Surrogate-model predictions

| compound | method | remark | result |
|---|---|---|---|
| anosovite-type Ta3N5(001)/monoclinic Sr2B2O5(101) interface | ML-estimated r²SCAN+rVV10 | - | separation work 1.66 J m⁻² |
| Im-3m Ta(110) on I-4 Zr3Te(110) | ML-estimated r²SCAN+rVV10 | - | separation work 3.94 J m⁻² |
| Cu(111) deposited on YF3(001) | ML-estimated r²SCAN+rVV10 | this method failed a lab check: a work of adhesion's change between two substrates | ideal work of separation (W_sep) 0.66 J m⁻² |
| Fd-3m LaPt2(111) on Fmmm Cs2P3(001) | ML-estimated r²SCAN+rVV10 | this method failed a lab check: work of separation | separation work 0.98 J m⁻² |
| P63/mmc Ti2AlN(0001) on P4/nmm ZrSiSe(001) | ML-estimated r²SCAN+rVV10 | - | separation work 2.69 J m⁻² |
| cubic CdS(110)/orthorhombic Ag2SO4(011) interface | ML-estimated r²SCAN+rVV10 | - | separation work 0.95 J m⁻² |
| tetragonal LuPO4(100)/rhombohedral TlErS2(0001) interface | ML-estimated r²SCAN+rVV10 | - | separation work 0.23 J m⁻² |
| hexagonal YB2(10-11)/cubic Rb2SnCl6(110) interface | ML-estimated r²SCAN+rVV10 | this method failed a lab check: work of separation | separation work 1.55 J m⁻² |
| FeB-type TiB(001)/monoclinic In6S7(001) interface | ML-estimated r²SCAN+rVV10 | this method failed a lab check: work of separation | separation work 2.44 J m⁻² |
| P-3m1 Pr2O2Se(0001) on F-43m GaAs(111)A | ML-estimated r²SCAN+rVV10 | - | separation work 1.27 J m⁻² |
| Fm-3m Co2MnSi(110) on I4mm BaSrTi2O6(100) [perovskite (110)] | ML-estimated r²SCAN+rVV10 | this method failed a lab check: work of separation | separation work 1.32 J m⁻² |
| hexagonal Ta5N6(0001)/trigonal Sb2Te(0001) interface | ML-estimated r²SCAN+rVV10 | - | separation work 1.84 J m⁻² |